Properties predicted by machine learning

When Ti2Pd3In [P4/mmm] is calculated with ML-DFT-r2SCAN, the E<sub>coh</sub> is 4.59 eV per atom.

We ran ML-r2SCAN+rVV10 shifted to the HSE06 gap on ReRb<sub>2</sub>I<sub>2</sub>Cl<sub>4</sub> [C2/m, no. 12] and found that its direct absorption onset at α = 10 μm⁻¹ is 3.01 eV.

When EuNbNi9Ge4B12 [P1] is calculated with ML-DFT-r2SCAN, the ρ<sub>0</sub> × λ is 35.8 ×10⁻¹⁶ Ω m².

When Y4Ni3Rh [Pmm2] is calculated with ML-DFT-r2SCAN, the single-crystal elastic constant C13 is 67 GPa.